| Compound | Symmetry | Functional | Estimated minimum direct band gap with spin-orbit coupling [eV] |
|---|---|---|---|
| NaMoO₂(AsO₄) | Pca2₁ | ML-hybrid DFT (HSE06) | 4.21 |